ML estimates for materials that may not exist (not first-principles results).

iron dysprosium oxide FeDy7O12 (C2/c), oxygen-site vacancy | ML-r²SCAN with HSE06 band edges (remark: further charges may be stable; 4f levels left out) | transition level ε(0/1+) measured from the VBM 3.31 eV
Fm-3m Ag(100) on Pbcn MgNb2O6(100), fit 2 | ML-r²SCAN+rVV10 with HSE06 band edges (remark: this method failed a lab check) | φBn 1.98 eV
cesium calcium cadmium fluoride Cs3Ca2CdF9 (P-3m1) | ML-DFT-r2SCAN | low-frequency dielectric constant 7.9
a-Hf-Y-O (cation ratio Hf:Y = 86:14) | ML-r²SCAN+rVV10 (remark: a learned potential made the glass) | per-atom formation energy -3.76 eV per atom
hafnium iridium carbide HfIrC2 (P4/mmm) | ML-DFT-r2SCAN | plasma frequency 5.97 eV
Be5Au/N-terminated diamond(001) interface | ML-r²SCAN with HSE06 band edges (remark: this method failed a lab check) | φBn 3.29 eV
magnesium hexafluorogermanate (P-31c) | ML-DFT-r2SCAN | effective mass of a hole (m*h) 15.9 m0
BiSbSe2S (C2/m) | ML-r²SCAN+rVV10 | isotope-pure κph at T = 300 K, averaged over directions (BTE, r2SCAN) 1.18 W/m-K
interface of LaScO3 with PbSnO3 grown on LaInO3(001) | an ML model of a dielectric-dependent hybrid+SOC (remark: this method failed a lab check) | valence band offset (LaScO3 relative to PbSnO3) -0.52 eV
potassium sodium aluminum bromide KNaAl2Br8 (P-3) | ML-r²SCAN+rVV10 | ΔHf -1.52 eV per atom
intermetallic In7Zn2Al2 (Imm2) | ML-DFT-r2SCAN | ΔHf 0.09 eV per atom
gadolinium iridium silicide GdIrSi (P213) | ML-DFT-r2SCAN | plasma frequency 2.64 eV